Estimates, from a fitted model

ML-estimated volume per atom of AgH2B3S is 11.98 Å³ per atom at RT.
The reference value for the ML-estimated band gap of Gd1.8Bi0.2SnS5 is 1.53 electron volts.
The ML-estimated thermal conductivity shown by Ba6B2P3N11 is 2.48 W m⁻¹ K⁻¹.
Table 1. Selected properties of Zn0.9C0.1N0.67. ML-estimated bulk modulus: 180 GPa